Estimates from a network trained on simulations for possibly hypothetical materials (not simulated directly):

Q: What does ML-r2SCAN give for amorphous (SiO$_{2}$)$_{0.68}$(TiO$_{2}$)$_{0.32}$ (remark: a learned potential made the glass)?
A: The predicted energy gap including band tails is 3.48 eV.

Task: estimate the ML-HSE06 result for amorphous Si$_{0.45}$Y$_{0.28}$Mg$_{0.27}$O$_{1.176}$N$_{0.276}$ (remark: a learned potential made the glass).
Answer: predicted energy gap including band tails 4.50 eV

Q: What does ML-HSE06 give for amorphous Sb68Sr14Ta10Ti8 oxynitride with 23% N (remark: a learned potential made the glass)?
A: The predicted energy gap including band tails is 2.99 eV.

Task: estimate the ML-r2SCAN+D3 result for amorphous Ga$_{24}$Ge$_{35}$Si$_{5}$Se$_{36}$ (remark: a learned potential made the glass).
Answer: predicted E$_{g}$ (without band tails) 1.54 eV

Q: What does ML-r2SCAN give for amorphous (SiO$_{2}$)$_{0.98}$(Al$_{2}$O$_{3}$)$_{0.02}$ (remark: a learned potential made the glass)?
A: The predicted energy gap including band tails is 5.23 eV.

Task: estimate the ML-HSE06 result for amorphous As$_{12}$Te$_{12}$Se$_{76}$ (remark: a learned potential made the glass).
Answer: predicted E$_{g}$ (without band tails) 1.86 eV

Task: estimate the ML-r2SCAN+D3 result for amorphous Si21Ge8Te27As44 (remark: a learned potential made the glass).
Answer: predicted E$_{g}$ (without band tails) 1.29 eV

Q: What does ML-r2SCAN+D3 give for amorphous Ga$_{22}$Si$_{11}$Te$_{50}$Se$_{17}$ (remark: a learned potential made the glass)?
A: The predicted E$_{g}$ (without band tails) is 1.30 eV.

Task: estimate the ML-HSE06 result for amorphous Ge$_{26}$As$_{34}$Se$_{40}$ (remark: a learned potential made the glass).
Answer: predicted E$_{g}$ (without band tails) 1.85 eV

Q: What does ML-r2SCAN give for amorphous (SiO$_{2}$)$_{0.447}$(MgO)$_{0.383}$(Y$_{2}$O$_{3}$)$_{0.064}$(TiO$_{2}$)$_{0.106}$ (remark: a learned potential made the glass)?
A: The predicted energy gap including band tails is 3.40 eV.

Task: estimate the ML-r2SCAN+D3 result for amorphous Ge21Al10As10S52Se7 (remark: a learned potential made the glass).
Answer: predicted E$_{g}$ (without band tails) 2.14 eV

Q: What does ML-r2SCAN give for amorphous (GeO$_{2}$)$_{0.857}$(Y$_{2}$O$_{3}$)$_{0.143}$ (remark: a learned potential made the glass)?
A: The predicted energy gap including band tails is 3.71 eV.